{"formula": "Y2GeO5", "sg": "C2/c", "case": "migration of the Y vacancy, ion charge: 3, path: the easiest", "xc": "ML-r2SCAN+U on a learned potential's paths", "activation barrier for hopping [eV]": 1.93}
{"formula": "NiSeO4", "sg": "C2/c", "case": "Ni migration by the interstitial mechanism, charge: 2, path: the easiest", "xc": "ML-HSE06 on a learned potential's paths", "activation barrier for hopping [eV]": 1.12}